ML-HSE06 hybrid DFT predicts that Sn$_2$PaK$_3$O$_6$ (P-3m1) has a predicted bandgap energy of 3.4 eV.

ML-r2SCAN meta-GGA gives Sm3BiO6 (R-3) an ε(0) of 23.

ML-r2SCAN+rVV10 predicts that amorphous Sn$_{22.2}$Al$_8$Si$_{4.5}$O$_{65.3}$ (remark: a learned potential made the glass) has a material density of 5.4 g cm⁻³.

ML-RPBE predicts that Sc$_4$GeSiN(001) (Cmcm) has a RPBE adsorption energy of H of -0.4 eV.

ML-r2SCAN+rVV10 predicts that a VTe$_2$ contact to single-layer BiOCl has a W$_{ad}$ (unrelaxed) of 0.2 J/m².

ML-HSE06 hybrid DFT gives UMg$_2$Ba$_2$N$_2$O$_{12}$(001) (P-1) (from the bulk band edges) an ionization energy of 7.5 eV.

ML-r2SCAN with HSE06's shift predicts that amorphous P21Si19Pb60 (remark: a learned potential made the glass; this method failed a lab check) has a predicted Tauc gap of 0.9 eV.

ML-r2SCAN+rVV10 gives amorphous arsenic-antimony-tellurium-selenium (5 at.% As, 33 at.% Sb, 23 at.% Te and 39 at.% Se) (remark: a learned potential made the glass) an E$_{form}$ of -0.1 eV/atom.